Surrogate-model predictions

V(100)/Zr2Ni(211) junction
functional: ML-estimated r²SCAN+rVV10
work per unit area to separate the interface into two free surfaces: 4.18 J/m²

I41/amd Mo2N(001) on I4/mcm TiSb2(110)
functional: ML-estimated r²SCAN+rVV10
work per unit area to separate the interface into two free surfaces: 2.33 J/m²

Ti3SiC2(0001)/TiIr3(111) junction
functional: ML-estimated r²SCAN+rVV10
work per unit area to separate the interface into two free surfaces: 5.58 J/m²

Bi2Se3(0001)/LuVO4(100) junction
functional: ML-estimated r²SCAN+rVV10
work per unit area to separate the interface into two free surfaces: 0.28 J/m²

Ni(001)/Mo2N(001)
functional: ML-estimated r²SCAN+rVV10
remark: this method has passed no lab check, and failed one on pairs that react
reversible work per unit area to separate the interface into two free surfaces: 4.01 J/m²

YSi(010)/Ge(110) junction
functional: ML-estimated r²SCAN+rVV10
remark: this method failed a lab check: work of separation
work per unit area to separate the interface into two free surfaces: 2 J/m²

Fm-3m Au(100) on Fm-3m Co2FeSi(111)
functional: ML-estimated r²SCAN+rVV10
work per unit area to separate the interface into two free surfaces: 3.38 J/m²

YCuS2(100)/NdOBr(001) junction
functional: ML-estimated r²SCAN+rVV10
work per unit area to separate the interface into two free surfaces: 0.35 J/m²

P-3m1 PtTe2(0001) on C2/m Ta2Te3(20-1)
functional: ML-estimated r²SCAN+rVV10
work per unit area to separate the interface into two free surfaces: 0.32 J/m²

Sn(100)/NiSi2(110)
functional: ML-estimated r²SCAN+rVV10
remark: this method has passed no lab check, and failed one on pairs that react
reversible work per unit area to separate the interface into two free surfaces: 1.29 J/m²

F-43m BAs(111)B on F-43m ZnTe(110)
functional: ML-estimated r²SCAN+rVV10
work per unit area to separate the interface into two free surfaces: 0.6 J/m²

RbTmO2(10-14)/ferroelectric orthorhombic ZrO2(110) junction
functional: ML-estimated r²SCAN+rVV10
work per unit area to separate the interface into two free surfaces: 1.65 J/m²